Rough figures, taken from calculations and perturbed at random.

Entry for the (F(O) + Vac(O)) complex in baddeleyite-type hafnium oxide: approximate HSE06 hybrid DFT Eb (F(O)⁺¹ + Vac(O)⁰ → (F(O)-Vac(O))⁺¹, > 0 is attractive) = about -0.14 eV.
Within approximate r2SCAN meta-GGA, the Gibbs free energy of grain boundary segregation for a solid solution of cadmium in palladium at a temperature of 650 K comes to about -0.17 eV.
Q: What is the approximate r²SCAN+rVV10 with HSE06 band edges valence band offset Ev(HfSeS) − Ev(Bi₂Te₂Se) for Bi2Te2Se on HfSeS (remark: this method failed a lab check: barrier for holes)? A: -0.94 eV.
The approximate PBE0 data give the (+1/0) level relative to the valence band maximum for the (P(Ge) + Vac(O)) complex in alpha-quartz germanium dioxide (remark: P_Ge–v_O(0) is lower with its parts further apart) as about 4.55 eV.
Note on a GaS/Sb₂Te₃ van der Waals heterostructure (remark: this method failed a lab check: barrier for holes): valence band offset Ev(Sb₂Te₃) − Ev(GaS) with approximate r²SCAN+rVV10 with HSE06 band edges is about 1.76 eV.
The value we adopt for the approximate r²SCAN (Ansatz, on VASP's structure) segregation energy ΔE_seg vs. bulk of the P_Si defect coordinated to 2 Ge and 2 Si at site 1 in plane 1 of Si₀.₅Ge₀.₅/a-Ti₀.₃₃(Si,Ge)0.67 junction sample 2 is -0.8 eV.
For a system consisting of Sc migration by the vacancy mechanism in HfO2 (P21/c, monoclinic, on Hf's site, paired with a vacancy of Hf, charge -5) (remark: The guest and the vacancy have formal charges of one sign, so they may repel, and be kept together only by the definition), the approximate r2SCAN meta-GGA upper-bound migration barrier for 2D percolation within the (1 0 0) plane is 3.14 eV.
Density functional theory with approximate r2SCAN meta-GGA puts the energy for P-site substitution in the InP interior with respect to the main interfacial site for interfacial N occupying As or P lattice sites in the In₀.₅Ga₀.₅As/InP(001) heterostructure (impurity sheet density 1.43×10¹⁴ cm⁻²) at about -0.01 eV.
Next is Hf on In's site next to interstitial F in InGaZnO4 (P2/m, an ordered alloy) (remark: the host may rearrange around Hf_In–F_i(+1); Hf_In–F_i can rearrange into a lower defect), where approximate HSE06 hybrid DFT puts the (+1/0) level's depth below the conduction band minimum at about 2.55 eV.
